crystal	space group	theory	bulk modulus B [GPa]
tetragonal Ca9V2Sn	#119	ML-r2SCAN	25
monoclinic PdSb18Te9	#10	ML-r2SCAN	31